# A fitted model's guesses for real and hypothetical materials

| Crystal | Symmetry | Functional | Vibrational free energy (1000 K) [meV/atom] |
|---|---|---|---|
| Rb2Se2 | P63/mmc | ML-r2SCAN+rVV10 | -568 |
| MnCr2VO6 | P1 | ML-r2SCAN+U | -173 |
| FeSb2Br8 | P-1 | ML-r2SCAN+U+rVV10 | -533 |
| Sr3BeRhO6 | R-3c | ML-r2SCAN meta-GGA | -239 |
| ThLaSiO4N | P21/c | ML-r2SCAN meta-GGA | -222 |
| Sr4SbVS | C2/c | ML-r2SCAN+rVV10 | -486 |
| ScYGe | I4/mmm | ML-r2SCAN meta-GGA | -405 |
| CaFeGe | P4/nmm | ML-r2SCAN meta-GGA | -380 |
| ordered Mg0.25Cd0.75Se | I-42m | ML-r2SCAN meta-GGA | -468 |
| CrInBaF6 | P3m1 | ML-r2SCAN+U | -354 |
| Fe2Co2TeWO12 | P21 | ML-r2SCAN+U | -176 |
| Al2SbP | P-4m2 | ML-r2SCAN+rVV10 | -309 |
| In5La2AsSe3O8 | P-3 | ML-r2SCAN+rVV10 | -339 |
| RbZn4P3 | P4/mmm | ML-r2SCAN+rVV10 | -419 |
| ErK3S3 | R3m | ML-r2SCAN+rVV10 | -418 |
| AgIn4GaSe8 | P-42m | ML-r2SCAN+rVV10 | -472 |
| MgTi2Mn3Te8 | Amm2 | ML-r2SCAN meta-GGA | -475 |
| FeCuEuSrO5 | P4mm | ML-r2SCAN+U | -263 |
| W2Ta | Cmcm | ML-r2SCAN meta-GGA | -395 |
| La6CrGe2S14 | P1 | ML-r2SCAN meta-GGA | -368 |
| ordered Sr0.5Ca0.5S | R-3m | ML-r2SCAN+rVV10 | -362 |
| TiCrPdSe6 | P42nm | ML-r2SCAN meta-GGA | -413 |
| LiCoHPO3 | P21/c | ML-r2SCAN+rVV10 | -126 |
| HfP2S6 | R3 | ML-r2SCAN meta-GGA | -306 |